Estimates from a network trained on simulations for materials that may not exist (not first-principles results):

According to ML-r2SCAN + SOC, the lanthanum sodium telluride LaNaTe2 (space group Amm2, orthorhombic) has a r2SCAN+SOC band gap of 1.06 eV. According to ML-DFT-r2SCAN, NiPd4Cu3 intermetallic (space group Im-3m, cubic) has a volume scaling exponent of the magnetic moment of 0.70. At the ML-r2SCAN+rVV10 level, Cs3Ho3BeZn2Se9 (space group Cmc2_1, orthorhombic) (temperature: 300 K) shows a thermal diffusivity α (lattice only) of 0.85 mm²/s. According to ML-r2SCAN+rVV10, Al4Sb3As (space group I-42m, tetragonal) has a c_v at 298 K of 0.327 J g⁻¹ K⁻¹. According to ML-r2SCAN+rVV10, trigonal MgBr2 (0001) on cubic BaSnO3 (110) has an interface dipole Δ of -0.06 eV. According to ML-DFT-r2SCAN, the calcium technetium oxide Ca5Tc2O12 (space group I222, orthorhombic) has a predicted direct band gap of 1.37 eV. According to ML-DFT-r2SCAN, TiTa5 intermetallic (space group C2/m, monoclinic) has a product of electrical resistivity ρ and carrier mean free path λ of 6.5 ×10⁻¹⁶ Ω m². According to ML-r2SCAN+U shifted to the HSE06 gap, the copper gallium vanadium oxide CuGa2VO6 (space group Pm, monoclinic) has a refractive index at 589 nm of 2.36. According to ML-r2SCAN shifted to the HSE06 gap, the rubidium scandium antimonide Rb3ScSb2 (space group P-3m1, trigonal) has a predicted absorption threshold measured from the band-gap energy of 0.392 eV. At the ML-r2SCAN + SOC level, the lithium aluminum selenide LiAl5Se8 (space group P4_2mc, tetragonal) shows a conduction-band spin splitting of 0.0 meV. According to ML-DFT-r2SCAN, Y3AlIn2WN8 (space group P3, trigonal) has a predicted direct band gap of 2.24 eV. According to ML-r2SCAN + SOC, LuAl(BO3)2 (space group C2) has a r2SCAN+SOC band gap of 5.95 eV. According to ML-r2SCAN+rVV10, Ca6Ni3Te8Pt4 (space group Pmn21) has a Debye sound velocity v_D of 2.17 km s⁻¹. At the ML-r2SCAN+rVV10 level, BaTi2Fe2Sb2P2 (space group Cmcm, orthorhombic) shows a N(E_F) of 0.351 per eV per atom. At the ML-DFT-r2SCAN level, the gadolinium zinc oxide GdZn3O4 (space group P3m1, trigonal) shows an interband part of Im ε(ω) at a photon energy of 5 eV of 1.67. According to ML-DFT-HSE06, GdBiOTe2 (space group P4/nmm, tetragonal) has a below-gap reflectance of 0.371. According to ML-DFT-r2SCAN, the rhodium zinc germanide Rh2Zn3Ge2 (space group P6_3/mcm, hexagonal) has a real dielectric function ε_1(633 nm) of 0.0. At the ML-DFT-r2SCAN level, Tl2Ga2Sb2O7 (space group P-3m1, trigonal) shows a predicted SOC-corrected minimum direct gap of 3.37 eV. At the ML-DFT-r2SCAN level, MoRhAgPt intermetallic (space group I4/mmm, tetragonal) shows a single-crystal elastic constant C11 of 319 GPa. According to ML-DFT-r2SCAN, the chromium tin telluride Cr4SnTe8 (space group F-43m, cubic) has a ZPE of 24.7 meV per atom. At the ML-DFT-r2SCAN level, SrAl6Ga36Ag3Rh2 (space group P1) shows a D(E_F) with spin-orbit interaction of 0.295 per eV per atom. At the ML-DFT-r2SCAN level, SmYGe8Ir3 (space group Cmce, orthorhombic) shows a widest phononic band gap of 3 1/cm. According to ML-DFT-r2SCAN, the barium strontium molybdenum oxide Ba9Sr3Mo4O24 (space group Cmcm, orthorhombic) has a modulus of elasticity in tension of 102 GPa. At the ML-DFT-r2SCAN level, Al24GeBi7As16Ir24 (space group Pm, monoclinic) shows an interband part of Im ε(ω) at a photon energy of 1 eV of 16.2.